ML-r2SCAN+rVV10 gives the (0001) surface of Cs2RbBi3Se6 [R-3m] a surface energy γ of 0.40 J/m2.
ML-DFT (r2SCAN) gives the (0001) surface of Li₂ZnN₆As [P6̄m2, No. 187] a surface energy γ of 0.10 J/m2.
ML-DFT (r2SCAN) predicts that the (100) surface of Zr₈O₅ [C2/m, No. 12] has a surface energy γ of 1.60 J/m2.
ML-DFT (r2SCAN) gives the (010) surface of Cs₄WSO₁₆ [P2₁/c, No. 14] a surface energy γ of 0.17 J/m2.
ML-DFT (r2SCAN) gives the (001) surface of MgRhPtSn [I4̄m2, No. 119] a surface energy γ of 1.55 J/m2.
ML-DFT (PBEsol) predicts that the (201) surface of Cu6RhAu [Pm-3] has a surface energy γ of 1.78 J/m2.
ML-DFT (r2SCAN) predicts that the (110) surface of OsSb2O7 [P21/c] has a surface energy γ of 0.99 J/m2.
ML-DFT (r2SCAN) predicts that the (112̄0) surface of TlSi₁₅As [P3m1, No. 156] has a surface energy γ of 1.39 J/m2.
ML-r2SCAN+rVV10 predicts that the (20-1) surface of La6SeS5 [C2/m] has a surface energy γ of 1.03 J/m2.
ML-DFT (r2SCAN) gives the (114) surface of SrMoO₄ [I4₁/a, No. 88] a surface energy γ of 0.61 J/m2.
ML-DFT (r2SCAN) gives the (011) surface of Hf₂Re₄Si₅ [Ibam, No. 72] a surface energy γ of 2.13 J/m2.
ML-r2SCAN+rVV10 predicts that the (110) surface of Al9Ga3Sn4N4 [Pm-3m] has a surface energy γ of 0.79 J/m2.
ML-DFT (r2SCAN) predicts that the (1-10) surface of K3ReO5 [P-1] has a surface energy γ of 0.24 J/m2.
ML-r2SCAN+rVV10 gives the (112̄2) surface of Nb₅CuSn₃ [P6₃/mcm, No. 193] a surface energy γ of 2.05 J/m2.
ML-r2SCAN+rVV10 gives the (201) surface of Al₅Sc₃ [Cmmm, No. 65] a surface energy γ of 1.50 J/m2.
ML-DFT (r2SCAN) gives the (010) surface of Ca₃Al₂P₄ [C2/c, No. 15] a surface energy γ of 0.82 J/m2.